These notes report only estimates from a machine-learned model of what the named methods would give, not calculations or measurements. Some random noise has been added.

ML-r²SCAN | YVO4 (100) (zircon structure) covered first with chlorine at an areal density of 10.1 nm^-2 and then with Ru (0001) (remark: not checked against measurements) | impurity-modified work of separation | 0.07 J m⁻²
The ML-r²SCAN value of the bulk-to-interface transfer energy (dopant energy at the best interface site minus that in the semiconductor) for zinc occupying one Si site at the interface between TiAl and SiGe (100) (remark: an idealized interface) is -1.26 eV.
For an interface holding chlorine at a dose of 9.1e14 cm^-2 between Ni (001) and TiO2 (110) (rutile structure) (remark: not checked against measurements), the ML-r²SCAN relaxed separation work (lower of the values for leaving the impurity on the film or on the substrate) is 0.11 J m⁻².
The entry for an As–F defect pair (As(O)–Fᵢ) in cubic scandium(III) oxide records the ML-HSE E_bind (positive = bound) for neutral defects as 1.2 eV.
